A fitted model's guesses for materials that may not exist (not calculations).

Nd2AlGa6Co6B2 (Pmmm, No. 47)
functional: ML-r2SCAN meta-GGA
imaginary part of the dielectric function at 633 nm: 16

Zr5Fe3Ra (P63/mcm)
functional: ML-r2SCAN meta-GGA
imaginary part of the dielectric function at 633 nm: 22

Hf6IrBi2 (P-62m, No. 189)
functional: ML-r2SCAN meta-GGA
imaginary part of the dielectric function at 633 nm: 23

Zr3Ta8Al7Zn7Co8 (P-1)
functional: ML-r2SCAN meta-GGA
imaginary part of the dielectric function at 633 nm: 25

La2RuMnRh (P4/mmm)
functional: ML-r2SCAN meta-GGA
imaginary part of the dielectric function at 633 nm: 23

TiMgCoCu (F-43m, No. 216)
functional: ML-r2SCAN meta-GGA
imaginary part of the dielectric function at 633 nm: 19

Hf2IrIn (P4/mmm)
functional: ML-r2SCAN meta-GGA
imaginary part of the dielectric function at 633 nm: 22

NbSnAs (C2/m, No. 12)
functional: ML-r2SCAN meta-GGA
imaginary part of the dielectric function at 633 nm: 23

ScAgCu (P-62m)
functional: ML-r2SCAN meta-GGA
imaginary part of the dielectric function at 633 nm: 14

BaPdMn (P-62m, No. 189)
functional: ML-r2SCAN meta-GGA
imaginary part of the dielectric function at 633 nm: 12

SrRuO3 (SRO) (Pnma, No. 62)
functional: ML-r2SCAN meta-GGA
imaginary part of the dielectric function at 633 nm: 2

Ba3TiNbCu4 (P3m1, No. 156)
functional: ML-r2SCAN meta-GGA
imaginary part of the dielectric function at 633 nm: 14

AlNi13Sb8Pt2 (C2/m, No. 12)
functional: ML-r2SCAN meta-GGA
imaginary part of the dielectric function at 633 nm: 17

SrCa2FeNi2Rh (Cm, No. 8)
functional: ML-r²SCAN+rVV10
imaginary part of the dielectric function at 633 nm: 17

Tl5S8 (F-43m, No. 216)
functional: ML-r2SCAN meta-GGA
imaginary part of the dielectric function at 633 nm: 2

Lu3Cr8Ga3As2C5 (Imm2, No. 44)
functional: ML-r2SCAN meta-GGA
imaginary part of the dielectric function at 633 nm: 19

AcCa2Zn2Sn2 (R-3m, No. 166)
functional: ML-r2SCAN meta-GGA
imaginary part of the dielectric function at 633 nm: 23

Ti2Zn3GaGe4 (P-4m2, No. 115)
functional: ML-r2SCAN meta-GGA
imaginary part of the dielectric function at 633 nm: 30

Ba2Th2SnBPd8 (R-3m)
functional: ML-r2SCAN meta-GGA
imaginary part of the dielectric function at 633 nm: 15

YPd2Si (P6_3/mmc, No. 194)
functional: ML-r2SCAN meta-GGA
imaginary part of the dielectric function at 633 nm: 8

Lu8Sn3Te4Se (R-3m)
functional: ML-r2SCAN meta-GGA
imaginary part of the dielectric function at 633 nm: 12

Mg5GaSn4 (P4/mmm)
functional: ML-r2SCAN meta-GGA
imaginary part of the dielectric function at 633 nm: 16

Hf5Nb8Te2Rh5 (R-3m)
functional: ML-r2SCAN meta-GGA
imaginary part of the dielectric function at 633 nm: 28

In3CrGe3 (C2/m, No. 12)
functional: ML-r2SCAN meta-GGA
imaginary part of the dielectric function at 633 nm: 33

BaNi2In3 (Cmcm, No. 63)
functional: ML-r2SCAN meta-GGA
imaginary part of the dielectric function at 633 nm: 17

BaCoGe (P4/nmm, No. 129)
functional: ML-r2SCAN meta-GGA
imaginary part of the dielectric function at 633 nm: 10

BaZn3Al4 (P4/mmm)
functional: ML-r2SCAN meta-GGA
imaginary part of the dielectric function at 633 nm: 25

LaPt3Sn (I4mm)
functional: ML-r2SCAN meta-GGA
imaginary part of the dielectric function at 633 nm: 20

Mg2HfRh8 (C2/m)
functional: ML-r2SCAN meta-GGA
imaginary part of the dielectric function at 633 nm: 33

Co20AgB14 (R-3m, No. 166)
functional: ML-r2SCAN meta-GGA
imaginary part of the dielectric function at 633 nm: 20

Sr4Pt2Cu5 (P2/m, No. 10)
functional: ML-r2SCAN meta-GGA
imaginary part of the dielectric function at 633 nm: 12

Ta4SiAs (P4/mcc, No. 124)
functional: ML-r2SCAN meta-GGA
imaginary part of the dielectric function at 633 nm: 23